At the ML-r2SCAN+D4 level, tetragonal La2PtGa7 in P-4m2 shows a formation energy of -0.72 eV/atom. At the ML-r2SCAN+rVV10 with HSE06 band edges level, the osmium diphosphide (010) (Pnnm)/gallium arsenide (100) (F-43m) heterointerface, lattice match 2 shows a valence offset (film less substrate) of -0.68 eV.